Surrogate-model predictions

With ML-r2SCAN, we obtain for diffusion of interstitial Sn in zircon-type ZrSiO4 (net charge 0) a migration barrier of 0.43 eV. Calculations on vacancy-assisted diffusion of substitutional Te on F sites in fluorite-type calcium fluoride (doubly positive) with ML-estimated r2SCAN yield a migration barrier of 2.15 eV.